A fitted model's guesses for real and hypothetical materials (not first-principles results)

Sr8Bi5H (space group I-4) by ML-HSE06 -> predicted E_gap 1.2 eV
Ba7B4S13 (space group C2/c, no. 15) by ML-GW (G0W0 from r2SCAN) -> predicted E_gap 4.2 eV
NaV8Se10 (space group Pmm2, no. 25) by ML-HSE06 -> predicted E_gap 0.6 eV
AgPdRhF6 (space group P42nm, no. 102) by ML-HSE06 -> predicted E_gap 2.1 eV
La2AgAu3In4 (space group P-4m2, no. 115) by ML-HSE06 -> predicted E_gap 0.0 eV
NiZnB4C4 (space group Cm, no. 8) by ML-HSE06 -> predicted E_gap 0.4 eV
Ag3Ni3PdO8 (space group P21/c, no. 14) by ML-HSE06 -> predicted E_gap 0.1 eV
NaYOF4·H2O (space group Pna21, no. 33) by ML-HSE06 -> predicted E_gap 7.3 eV
Sb4O5F2 (space group C2/m) by ML-G0W0 with spin-orbit coupling -> predicted E_gap 4.6 eV
Zn2Ga2Sb2SeS (space group Cm) by ML-HSE06 -> predicted E_gap 1.1 eV
Ra18Li3Cd2Sn8SbO42 (space group P-1, no. 2) by ML-HSE06 -> predicted E_gap 2.3 eV
CoAl(BO3)2 (space group R-3, no. 148) by ML-GW (G0W0 from r2SCAN) -> predicted E_gap 3.8 eV